Estimates, from a fitted model

Columns: ML-estimated fundamental gap [electron volts]; ML-estimated melting point [kelvin]; ML-estimated bulk modulus B [GPa]; ML-estimated elastic modulus [GPa]
Al0.4B0.6N (P-6m2) is 5.51, 1600, 90, 218
Na₀.₇Ag₀.₃LuO₂ (R3̄m) is 4.32, 1900, 114, 135
GaSe₀.₂Te₀.₈ is 1.54, 1100, 34.7, 42.1
Li₀.₆Ag₀.₄ZnBO₃ is 3.24, 1200, 92, 88
BaLi₆O₄ is 5.73, 1500, 72, 122
KInCl₄ (C2/c) is 4.75, 650, 12.8, 15.0
CeSeF is 2.07, 2000, 86, 108
K₂Zn₅Sb₄ is 0.39, 940, 32.6, 32.0
Cd₀.₂Hg₀.₅S₀.₈Se₀.₅ is 1.72, 810, 44.3, 45.2
SrS0.8Se0.2 is 4.02, 2400, 53, 82
KBaTaS₄ is 2.95, 1300, 21.2, 27.6
Tl₂SnAs₂S₅.₅₂Te₀.₄₈ is 1.57, 730, 23.2, 31.8
Sr₀.₆₈TiCo₀.₃₂O₃ is 2.13, 1800, 148, 190
RbHgCl₃ (P6₃/mmc) is 3.64, 620, 23.7, 25.2
Si₀.₀₁SPb₀.₉₉ is 0.45, 1300, 53, 73
Zr0.6Hf0.4Cr2O5 is 2.76, 2400, 195, 270
KRhO₂ (R3̄m) is 1.86, 1600, 129, 166
InGa₂Sb₃ is 0.47, 860, 54, 70
CaFe4B4N6O28 is 2.83, 790, 40.7, 57
diphosphorus trisulfide (P₂S₃) is 3.11, 580, 13.7, 27.0
NdBiMo2O9 (Pnma) is 2.90, 1400, 73, 86
HfS₀.₃₁O₁.₆₉ is 4.45, 2600, 191, 218
Rb₂SnBr₅.₈₅I₀.₁₅ is 2.70, 800, 12.4, 16.0
LiEuAsSe₄ is 1.32, 930, 32.0, 35.4